# Surrogate-model predictions

When hexagonal In$_6$Sr$_2$Y (P6/mmm, No. 191) is calculated with ML-r²SCAN, the ε″ (interband, 2 eV) is 17.7.

We ran ML-r²SCAN on orthorhombic Ag$_3$La$_2$Sn$_4$ (Fmmm, No. 69) and found that its ε″ (interband, 2 eV) is 21.2.

We ran ML-r²SCAN on Nd3Cr2GaNi3B12W (Pmm2) and found that its ε″ (interband, 2 eV) is 20.3.

When BaCa2Sc2 (P4/mbm) is calculated with ML-r²SCAN, the ε″ (interband, 2 eV) is 11.3.

We ran ML-r²SCAN on Ti3CrCo2 (P-3m1) and found that its ε″ (interband, 2 eV) is 25.7.

We ran ML-r²SCAN on Ca4YPt5 (P4/mmm) and found that its ε″ (interband, 2 eV) is 11.8.

We ran ML-r²SCAN on monoclinic Cu$_2$Pd$_2$V (C2/m, No. 12) and found that its ε″ (interband, 2 eV) is 31.6.

We ran ML-r²SCAN on tetragonal Ir$_4$Mg$_2$SiY$_2$ (P4mm, No. 99) and found that its ε″ (interband, 2 eV) is 19.3.

When Sc4GeBiTe2 (P2/m) is calculated with ML-r2SCAN+rVV10, the ε″ (interband, 2 eV) is 12.9.

We ran ML-r²SCAN on tetragonal Al$_{27}$Ca$_2$Ir$_6$Mg (I4$_1$/amd, No. 141) and found that its ε″ (interband, 2 eV) is 26.1.

We ran ML-r²SCAN on trigonal AlB$_3$Fe$_4$Mg (P-3m1, No. 164) and found that its ε″ (interband, 2 eV) is 16.8.

When trigonal NbTe$_4$Ti (P-3m1, No. 164) is calculated with ML-r2SCAN+rVV10, the ε″ (interband, 2 eV) is 6.9.